Machine-learning estimates, not calculations

When Tl2PtCl6(110) [Fm-3m] on top of SiO2(100) [P41212] is calculated with estimated r2SCAN+rVV10, the ideal work of separation (W_sep) is 1.2 J/m^2.